compound  space group  theory  refractive index perpendicular to the c axis at 589 nm
Co₂Er₃Te(PO₄)₆  R3  ML-r2SCAN+U shifted to the HSE06 gap  1.8
BaZnOTe  P6₃mc  ML-r2SCAN shifted to the HSE06 gap  2.6
TlNaCoF₆  P312  ML-r2SCAN shifted to the HSE06 gap  1.7
Y3Sc5HfO14  P321  ML-r2SCAN shifted to the HSE06 gap  2.0
lithium chlorate  R3̄  ML-r2SCAN shifted to the HSE06 gap  1.7
Na₃(CO₃)F  R3̄c  ML-r2SCAN shifted to the HSE06 gap  1.5
LiTlO₂  R3̄m  ML-r2SCAN shifted to the HSE06 gap  2.4
Na₂SrSiSe₄  I4̄2m  ML-r2SCAN+rVV10 shifted to the HSE06 gap  2.3
C₈H₂F₃NO₄Pb  P3₁  ML-r2SCAN+rVV10 shifted to the HSE06 gap  1.9
BaMgZnF₆  P3̄1c  ML-r2SCAN shifted to the HSE06 gap  1.4
In3Tl(NO3)4  R32  ML-r2SCAN shifted to the HSE06 gap  1.9
CaBiOBr₂F  P4/nmm  ML-r2SCAN shifted to the HSE06 gap  2.3
Ca₈Bi₅At  I4̄  ML-r2SCAN+rVV10 shifted to the HSE06 gap  4.4
Tl₂VBr₄F₂  I4/mmm  ML-r2SCAN+rVV10 shifted to the HSE06 gap  2.4
Ge₃S₆O₆N₈  P3̄  ML-r2SCAN shifted to the HSE06 gap + SOC  2.0
titanium(IV) nitride  R3̄m  ML-r2SCAN shifted to the HSE06 gap  4.2